These calculated values have been blurred a little, so none is exact

Task: estimate the approximate hybrid DFT (HSE06) result for a B-on-Si substitution complexed with a F interstitial in low quartz (O₂Si) (remark: B_Si–F_i(-2) is lower with its parts further apart; B_Si–F_i can rearrange into a lower defect; F_i can rearrange into a lower defect).
Answer: E_bind (B_Si′ + Fᵢ′ → (B_Si-Fᵢ)′′, > 0 is attractive) -1.21 eV

Q: What does approximate hybrid DFT (HSE06) give for a Si-on-Hf substitution complexed with an O vacancy in orthorhombic HfO₂ (Pca2₁)?
A: The E_bind (neutral pair from neutral constituents, > 0 is attractive) is 0.43 eV.